Output of a DFT surrogate (not simulated directly)

[ML-r2SCAN+rVV10 with HSE06 band edges] ZrRb2Se3 (C2/c, monoclinic), Br incorporated on the Se sublattice (Br_Se) (remark: further charges may be stable): trap level Et − Ev (1+/0) = 1.9 eV
[ML-DFT-HSE06] NbO(AsO4) (P4/n), interstitial Cu (remark: further charges may be stable): trap level Et − Ev (1+/0) = 4.1 eV
[ML-r2SCAN with HSE06 band edges] Si3B22C4 (P1, triclinic), C interstitial (C_i) (remark: further charges may be stable): trap level Et − Ev (1+/0) = 1.0 eV
[ML-DFT-HSE06] Sn3Ba4O10 (I4/mmm, tetragonal), Sb incorporated on the Sn sublattice (Sb_Sn) (remark: further charges may be stable): trap level Et − Ev (1+/0) = 3.1 eV